Machine-learning estimates, not calculations

Q: What does ML-predicted HSE06 give for Lu on Al's site next to interstitial H in θ-Al2O3 [C2/m]?
A: The E_bind (isolated defects minus complex) for (Lu_Al–Hᵢ)⁺ from Lu_Al⁰ + Hᵢ⁺ is 0.2 eV.

Task: estimate the ML-estimated HSE06 result for the Va_O–Cu_Hf center in hafnium(IV) oxide [Pca2₁].
Answer: E_bind (isolated defects minus complex) for E_F at the CBM 0.4 eV

Q: What does ML-predicted r2SCAN give for diffusion of the Lu_C-Va_C complex in carborundum [F4̄3m] (3C, charge state +3)?
A: The migration barrier is 5.67 eV.